Machine-learning estimates, not calculations

| formula | system | functional | binding energy (positive if they attract) (Be_Hf(0) + v_O(+2) → Be_Hf–v_O(+2)) [eV] |
|---|---|---|---|
| m-HfO<sub>2</sub> | complex formed by an oxygen vacancy defect and beryllium replacing hafnium | estimated hybrid DFT (HSE06) | 1.67 |